# Approximate values from a learned model (not simulated directly)

ML-DFT-r2SCAN predicts that hexagonal PdLu2Si3 [P63/mmc, #194] has a bulk over shear modulus of 1.6.
ML-r2SCAN+U predicts that monoclinic MoYCa2O6 [C2/m, #12] has a bulk over shear modulus of 2.2.
ML-DFT-r2SCAN gives rhombohedral TlAtS2 [R-3m, #166] a bulk over shear modulus of 2.6.
ML-DFT-r2SCAN predicts that SmY2 [P6/mmm] has a bulk over shear modulus of 1.5.
ML-DFT-r2SCAN predicts that orthorhombic Ga2InHf [Cmcm, #63] has a bulk over shear modulus of 1.8.
ML-DFT-r2SCAN gives Ba2Cu(PO4)2 [P-1] a bulk over shear modulus of 2.3.
ML-DFT-r2SCAN gives orthorhombic IrAsO4 [Pnc2, #30] a bulk over shear modulus of 2.1.
ML-DFT-r2SCAN gives ZrMo2 [Fd-3m] a bulk over shear modulus of 3.1.
ML-DFT-r2SCAN predicts that monoclinic SnEu5O4Cl6 [C2/c, #15] has a bulk over shear modulus of 2.3.
ML-DFT-r2SCAN gives Cu2NbTe3 [C2/m] a bulk over shear modulus of 1.7.
ML-DFT-r2SCAN gives NdRhO3 [Pnma] a bulk over shear modulus of 2.9.
ML-DFT-r2SCAN predicts that CaMgTi2S6 [R3] has a bulk over shear modulus of 2.4.
ML-r2SCAN+U gives monoclinic NiBeP2O8 [P21/m, #11] a bulk over shear modulus of 1.13.
ML-DFT-r2SCAN gives tetragonal Rh2NiTi [P4/mmm, #123] a bulk over shear modulus of 2.0.
ML-DFT-r2SCAN predicts that tetragonal Ru5IrCa [P4/mmm, #123] has a bulk over shear modulus of 2.0.
ML-DFT-r2SCAN gives Ba6TiZn5 [I-43m] a bulk over shear modulus of 1.6.
ML-DFT-r2SCAN gives La3CeZn9Sn6 [P63] a bulk over shear modulus of 1.7.
ML-DFT-r2SCAN gives orthorhombic Ga9Co3Er2 [Cmcm, #63] a bulk over shear modulus of 1.6.
ML-r2SCAN+U gives orthorhombic Ti3FeNaO8 [Pmm2, #25] a bulk over shear modulus of 2.4.
ML-DFT-r2SCAN predicts that tetragonal BiCa2O2 [I4/mmm, #139] has a bulk over shear modulus of 2.0.
ML-DFT-r2SCAN predicts that orthorhombic La4Ta2V [Immm, #71] has a bulk over shear modulus of 2.3.
ML-DFT-r2SCAN predicts that tetragonal ordered ErGa0.8In0.2 [P4/mmm, #123] has a bulk over shear modulus of 2.3.
ML-DFT-r2SCAN gives NbAgCoPt [Pmmm] a bulk over shear modulus of 2.5.
ML-DFT-r2SCAN predicts that cubic potassium metaphosphate (KPO3) [Fd-3m, #227] has a bulk over shear modulus of 1.7.